Output of a DFT surrogate.

Calculations on FeKNaO₃ (C2/c) with ML-r²SCAN+U and HSE06 yield an electronic permittivity of 3.60.